Surrogate-model predictions

crystal  method  remark  result
Fd-3m Bi2Ir2O7(111) on P4/mmm TiAl(101)  ML-predicted r²SCAN+rVV10  -  work of separation (WoS) 4.23 J/m^2
cubic YPd3(100) grown on cubic SrMg(100)  ML-predicted r²SCAN+rVV10  -  work of separation (WoS) 3.32 J/m^2
Pt(001) on BeAl2O4(101) (olivine structure)  ML-predicted r²SCAN+rVV10  this method failed a lab check: a work of adhesion's change between two substrates  interfacial cleavage energy 1.72 J/m^2
CrB-type NiB(111) grown on rhombohedral KSmS2(10-11)  ML-predicted r²SCAN+rVV10  this method failed a lab check: work of separation  work of separation (WoS) 0.77 J/m^2
tetragonal TiGa3(101) grown on tetragonal MoO2(101)  ML-predicted r²SCAN+rVV10  -  work of separation (WoS) 2.75 J/m^2
orthorhombic PtSi(101) grown on hexagonal TaSi2(0001)  ML-predicted r²SCAN+rVV10  -  work of separation (WoS) 3.28 J/m^2
hexagonal Si3N4(10-10) grown on trigonal MgBe2N2(0001)  ML-predicted r²SCAN+rVV10  -  work of separation (WoS) 2.66 J/m^2
bcc Mo(110) grown on cubic BaSe(100)  ML-predicted r²SCAN+rVV10  this method failed a lab check: work of separation  work of separation (WoS) 1.17 J/m^2
NaTaO3(120)/Ir(111) interface  ML-predicted r²SCAN+rVV10  this method failed a lab check: a work of adhesion's change between two substrates  interfacial cleavage energy 1.03 J/m^2
monoclinic ZrSe3(001) grown on cubic GaN(110)  ML-predicted r²SCAN+rVV10  -  work of separation (WoS) 0.4 J/m^2
orthorhombic NaAlF4(010) grown on monoclinic ScNbO4(110)  ML-predicted r²SCAN+rVV10  -  work of separation (WoS) 1.12 J/m^2
Pmmn Cu3Al(001) on Fd-3m LaRh2(110)  ML-predicted r²SCAN+rVV10  -  work of separation (WoS) 3.03 J/m^2
rhombohedral NaLuS2(10-14) grown on β-In2S3(001)  ML-predicted r²SCAN+rVV10  -  work of separation (WoS) 0.95 J/m^2
η′-Cu6Sn5(100) grown on orthorhombic ThS2(011)  ML-predicted r²SCAN+rVV10  this method failed a lab check: work of separation  work of separation (WoS) 1.2 J/m^2
P63/mmc RhTe(10-11) on P6/mmm LaGa2(0001)  ML-predicted r²SCAN+rVV10  -  work of separation (WoS) 2.9 J/m^2
cubic ScPt3(100) grown on hexagonal ScB2(0001)  ML-predicted r²SCAN+rVV10  -  work of separation (WoS) 5.42 J/m^2
hexagonal LaGa2(10-11) grown on orthorhombic BaZnOS(110)  ML-predicted r²SCAN+rVV10  this method failed a lab check: work of separation  work of separation (WoS) 1.56 J/m^2
Zr-terminated CaZrO3(010)/Zr(0001) interface  ML-predicted r²SCAN+rVV10  this method failed a lab check: a work of adhesion's change between two substrates  interfacial cleavage energy 2.13 J/m^2
cubic ZrMo2(110) grown on cubic SrN2O6(110)  ML-predicted r²SCAN+rVV10  this method failed a lab check: work of separation  work of separation (WoS) 2.97 J/m^2
orthorhombic SrNbO3(100) grown on cubic Li2S(110)  ML-predicted r²SCAN+rVV10  this method failed a lab check: work of separation  work of separation (WoS) 1.3 J/m^2
hexagonal MgB2(10-11) grown on hexagonal NdGa2(0001)  ML-predicted r²SCAN+rVV10  -  work of separation (WoS) 2.37 J/m^2
hexagonal SrAg5(10-10) grown on C49 ZrSi2(010)  ML-predicted r²SCAN+rVV10  -  work of separation (WoS) 2.29 J/m^2
cubic LaP(100) grown on tetragonal PbTiO3(210)  ML-predicted r²SCAN+rVV10  -  work of separation (WoS) 1.51 J/m^2
B2 TiRe(100) grown on cubic SrTiO3(100)  ML-predicted r²SCAN+rVV10  this method failed a lab check: work of separation  work of separation (WoS) 2.42 J/m^2
P-62m TaN(10-11) on Fm-3m HfO2(110)  ML-predicted r²SCAN+rVV10  this method failed a lab check: work of separation  work of separation (WoS) 2.18 J/m^2
tetragonal LaCuOSe(100) grown on rhombohedral BaTiO3(11-20)  ML-predicted r²SCAN+rVV10  -  work of separation (WoS) 1.07 J/m^2
orthorhombic YSi(001) grown on cubic VH2(111)  ML-predicted r²SCAN+rVV10  -  work of separation (WoS) 1.59 J/m^2
cubic V3Sb(110) grown on tetragonal AlInAs2(112) [zincblende (110)]  ML-predicted r²SCAN+rVV10  this method failed a lab check: work of separation  work of separation (WoS) 3.35 J/m^2
trigonal Zr5Te6(11-20) grown on tetragonal YB4(100)  ML-predicted r²SCAN+rVV10  -  work of separation (WoS) 1.9 J/m^2
B27-TiB(001) grown on MAX-phase Ti2AlN(0001)  ML-predicted r²SCAN+rVV10  -  work of separation (WoS) 4.94 J/m^2
tetragonal MoSi2(110) grown on cubic ScAs(100)  ML-predicted r²SCAN+rVV10  -  work of separation (WoS) 2.08 J/m^2
P42/mnm MgF2(100) on I-42d CuInTe2(110)  ML-predicted r²SCAN+rVV10  -  work of separation (WoS) 0.34 J/m^2